{"formula": "Cr5Ir6Al", "sg": "P4/mbm", "xc": "ML-r2SCAN meta-GGA", "maximum plasma frequency [eV]": 3.9}
{"formula": "BaSc₅S₆", "sg": "C2/m", "xc": "ML-r²SCAN+rVV10", "maximum plasma frequency [eV]": 4.5}
{"formula": "PtAuAg", "sg": "P2/m", "xc": "ML-r2SCAN meta-GGA", "maximum plasma frequency [eV]": 7.4}
{"formula": "SbSc₂ZrS₄", "sg": "P2/m", "xc": "ML-r2SCAN meta-GGA", "maximum plasma frequency [eV]": 4.5}